Machine-learning estimates, not calculations

Calculations on P42/nmc ZrO2(100) on Pnma MoO3(100) with ML-estimated r2SCAN+rVV10 yield an ideal work of separation (W_sep) of 0.63 J m⁻². Calculations on bcc Cs(110)/CaFe2O4-type SrIn₂O₄(001) with ML-estimated r2SCAN+rVV10 (remark: this method failed a lab check: work of separation) yield an ideal work of separation (W_sep) of 0.68 J m⁻². Calculations on α-Ta(110)/cubic ScAl₃(110) with ML-estimated r2SCAN+rVV10 yield an ideal work of separation (W_sep) of 3.52 J m⁻². Calculations on Fm-3m Na2S(111) on Fm-3m CaF2(111) with ML-estimated r2SCAN+rVV10 yield an ideal work of separation (W_sep) of 0.29 J m⁻². With ML-estimated r2SCAN+rVV10, we obtain for Pm-3m PrHg(110) on Ia-3 Gd2O3(110) (remark: this method failed a lab check: work of separation) an ideal work of separation (W_sep) of 1.76 J m⁻². Calculations on cubic ZrRh₃(110)/fcc Au(100) with ML-estimated r2SCAN+rVV10 yield an ideal work of separation (W_sep) of 3.58 J m⁻². Calculations on trigonal Ni₂In₃(0001)/cubic TaN(100) with ML-estimated r2SCAN+rVV10 yield an ideal work of separation (W_sep) of 1.46 J m⁻². Calculations on tetragonal FePt(001)/rhombohedral MgB₉N(101̄1) with ML-estimated r2SCAN+rVV10 (remark: this method failed a lab check: work of separation) yield an ideal work of separation (W_sep) of 3.86 J m⁻². Calculations on Fm-3m VN(100) on Cmcm LaRh(111) with ML-estimated r2SCAN+rVV10 yield an ideal work of separation (W_sep) of 1.92 J m⁻². Calculations on TaN(101̄1) (P6̄m2)/cubic Si(111) with ML-estimated r2SCAN+rVV10 (remark: this method failed a lab check: work of separation) yield an ideal work of separation (W_sep) of 3.31 J m⁻². Calculations on cubic InP(110)/tetragonal Ba₂CaWO₆(101) with ML-estimated r2SCAN+rVV10 yield an ideal work of separation (W_sep) of 0.81 J m⁻². Calculations on D03 LaMg₃(111)/antifluorite Na₂Te(111) with ML-estimated r2SCAN+rVV10 (remark: this method failed a lab check: work of separation) yield an ideal work of separation (W_sep) of 0.85 J m⁻². Calculations on the AgMg(110)/Mo-terminated Mo₂B(001) interface with ML-estimated r2SCAN+rVV10 (remark: this method has passed no lab check, and failed one on pairs that react) yield a separation work of 3 J m⁻². Calculations on tetragonal Zr₂Ni(110)/bcc Nb(111) with ML-estimated r2SCAN+rVV10 yield an ideal work of separation (W_sep) of 3.75 J m⁻². With ML-estimated r2SCAN+rVV10, we obtain for Pd(111) on ZnTiO3(0001) (ilmenite structure) (remark: this method failed a lab check: a work of adhesion's change between two substrates) a separation work of 1.26 J m⁻². Calculations on tetragonal Hf₂Si(001)/NaCl-type ThGe(100) with ML-estimated r2SCAN+rVV10 yield an ideal work of separation (W_sep) of 3.08 J m⁻². With ML-estimated r2SCAN+rVV10, we obtain for orthorhombic Nb₂C(201)/hexagonal Hf₅Ge₃(101̄1) an ideal work of separation (W_sep) of 4.11 J m⁻². Calculations on CaCu5-type ThIr₅(0001)/α-Mg₃Sb₂(101̄1) with ML-estimated r2SCAN+rVV10 (remark: this method failed a lab check: work of separation) yield an ideal work of separation (W_sep) of 3.03 J m⁻². With ML-estimated r2SCAN+rVV10, we obtain for orthorhombic Hf₃AlN(001)/SnSe(100) (Pnma) (remark: this method failed a lab check: work of separation) an ideal work of separation (W_sep) of 1.73 J m⁻². With ML-estimated r2SCAN+rVV10, we obtain for monoclinic Sr₂Ru₃O₁₀(100)/cubic ScS(100) an ideal work of separation (W_sep) of 3.35 J m⁻². With ML-estimated r2SCAN+rVV10, we obtain for anti-Ruddlesden–Popper Ca₄Bi₂O(001)/cubic RuGe(100) an ideal work of separation (W_sep) of 1.82 J m⁻². With ML-estimated r2SCAN+rVV10, we obtain for the CuZn(110)/NaTaO₃(001) interface (remark: this method failed a lab check: a work of adhesion's change between two substrates) a separation work of 0.78 J m⁻². Calculations on Fd-3m PrPt2(111) on P63/mmc Ti3Al(0001) with ML-estimated r2SCAN+rVV10 yield an ideal work of separation (W_sep) of 3.61 J m⁻². Calculations on cubic BN(100)/rhombohedral Bi₂Te₂Se(0001) with ML-estimated r2SCAN+rVV10 yield an ideal work of separation (W_sep) of 0.41 J m⁻².